Crystal, Space group, System, Functional, Remark, Result
MnCl2 homobilayer, -, -, ML-r2SCAN+rVV10, this method failed a lab check, energy per unit area required to separate the layers 0.188 J/m2
Se5H13NO7, P2_1, -, ML-r2SCAN+rVV10, -, electron effective mass m* 2.61 m₀
monolayer α-In2Se3 (tetrahedral In down) on Hf(0001), -, -, ML-r2SCAN+rVV10, -, unrelaxed separation energy per unit area 5.55 J/m2
BaPd3, Pm-3m, (100) surface plane, ML-r2SCAN+rVV10, -, vacuum work function 3.69 eV
"pyroxene-type BiGaO3(001)/orthorhombic Ag2O3(010) heterointerface, lattice match 2", -, -, ML-r2SCAN+rVV10 with HSE06 band edges, -, valence band offset of the film with respect to the substrate 0.65 eV
Ni4TaNb4Sb3O24, Cmm2, -, ML-r2SCAN+U, -, formation enthalpy -2.24 eV per atom
HgAl2S4, Fd-3m, at 300 kelvin, ML-r²SCAN, -, lattice contribution to thermal conductivity in the isotopically pure limit 3.3 W/mK
orthorhombic AlInN2(100) [wurtzite (11-20)]/cubic ZrO2(110) heterointerface, -, -, ML-r2SCAN+rVV10 with HSE06 band edges, -, valence band offset of the film with respect to the substrate 1.77 eV
Sc3AlO6, R-3, Ga interstitial defect, "an ML model of the study of a defect (r2SCAN, against HSE06's band edges)", further charges may be stable, "energy of formation of the defect with the Fermi energy at the gap centre, in the growth limit that favours it 3.12 eV"
HfZrPdAl, P4mm, -, ML-r²SCAN, -, Drude plasma energy ħΩ_p 4.07 eV
RbK3Cd2Sn2, Pna2_1, missing Sn atom, ML-r2SCAN with HSE06 band edges, further charges may be stable, ε(0/1-) − Ev 0.65 eV
Ca2PtNi, P2_1/m, (20-1) surface plane, ML-r²SCAN, -, vacuum work function 2.76 eV
P63/mmc Ru(0001) on P42/mmc PtS(101), -, -, ML-r2SCAN+rVV10, this method failed a lab check, work per unit area to separate the interface into two free surfaces 2.81 J/m2
Cu2MgGeSe4, Pmn21, -, ML-r²SCAN, -, electron effective mass m* 0.129 m₀
SrV4C4, I4/m, (120) surface plane, ML-r²SCAN, -, vacuum work function 2.90 eV
cubic SiGe(110)/Cu2HgSnTe4(100) (I-4) heterointerface, -, -, ML-r2SCAN+rVV10 with HSE06 band edges, -, valence band offset of the film with respect to the substrate -0.01 eV